Estimates from a network trained on simulations for known or invented materials

Compound, Symmetry, Case, Method, Remark, Result
bilayer NiAsHO3, -, -, ML-r2SCAN+rVV10, this method failed a lab check, ideal work of separation 0.300 J m-2
Sr₃Ti₂O₇ (001)/CsCl (110) junction, -, -, ML-r2SCAN+rVV10, this method failed a lab check, work of separation W_sep 0.40 J m-2
P63/mmc Nb4AlC3(0001) on Ia-3 Lu2O3(100), -, -, ML-r2SCAN+rVV10 with HSE06 band edges, this method failed a lab check, n-type SBH 1.74 eV
BaCaHfP₆O₁₈, "P2₁, #4", -, ML-r2SCAN meta-GGA, -, ε∞ 2.60
Pt (100)/HoN (100) junction, -, -, ML-r2SCAN+rVV10, this method failed a lab check, work of separation W_sep 2.66 J m-2
CoPtSbO₆, "P3̄1c, #163", -, ML-r2SCAN+U, -, shear modulus 78 GPa
HfMn₅C₆, "C2/m, #12", (001) surface plane, ML-r2SCAN meta-GGA, -, surface formation energy 1.90 J m-2
BaCa₂Be₂ZnSi₃, "Cmcm, #63", (041) surface plane, ML-DFT-LDA, -, E_vac − EF 3.54 eV
Gd₅O₄(MoO₃)₂Cl₃, "Pna2₁, #33", at 300 K, ML-r2SCAN meta-GGA, -, isotopically pure lattice thermal conductivity 2.28 W m-1 K-1
Nb₅Ti₃N₃, "Cmcm, #63", (131) surface plane, ML-r2SCAN meta-GGA, -, surface formation energy 2.48 J m-2
LaV₂C₃, "P4/nmm, #129", (001) surface plane, ML-r2SCAN meta-GGA, -, E_vac − EF 2.12 eV
MgMnTe₄, "P2₁/c, #14", temperature: 300, ML-r2SCAN+rVV10, -, mean κ_lat at 300 K with no phonon–isotope scattering (r2SCAN phonon BTE) 2.16 W m-1 K-1
KTl₃Cl₄, "Cmmm, #65", -, ML-r2SCAN+rVV10, -, effective hole mass 0.51 m_e
Cs2Hg3Sb, Fmmm, -, ML-r2SCAN meta-GGA, -, shear modulus 7.0 GPa
"Cd₀.₆₂₅Zn₀.₃₇₅Se–Al₀.₁₂₅Ga₀.₈₇₅As₀.₃₇₅Sb₀.₆₂₅ heterointerface, (001) orientation, at the in-plane lattice constant of InP", -, -, ML-HSE06+SOC, this method failed a lab check, valence band lineup (Zn₀.₃₇₅Cd₀.₆₂₅Se measured from Al₀.₁₂₅Ga₀.₈₇₅As₀.₃₇₅Sb₀.₆₂₅) -1.31 eV
Fr₃LaSb₂O₆, "P3̄m1, #164", -, ML-r2SCAN meta-GGA, without LO-TO splitting, highest optical phonon frequency at Γ 726 cm-1